Estimates, from a fitted model

For each compound: ML-estimated Debye temperature θ_D [K]; ML-estimated Young's modulus [GPa]; ML-estimated thermal conductivity k [W/(m K)]
HfYb₁₂: 120 27 1.13
Ti₃Re: 320 140 17.3
AlTi₄Bi₂: 270 120 2.73
YbCrSi3: 400 190 4.37
GdAuP: 250 120 2.31
La₃Zn₂Br₉Cl₄: 170 31 0.72
LuAl₁.₆Sn₀.₄: 310 130 17.1
Na₀.₂K₀.₈As₁.₅₈Se₀.₃₉: 180 25 0.74
Ba3V4Bi6Mo6Ru6: 220 120 3.45
OsTe₃: 220 100 5.2
ScFe₂Mn₉: 430 180 4.95
BaSn₄: 180 44 9.4
Cs0.41Rb1.59: 51 2.1 29.6
BaLaPO: 250 78 1.56
CaAg₅CrSb₆ (P6/mmm): 180 59 4.52
RbLuW₂O₈: 290 100 2.71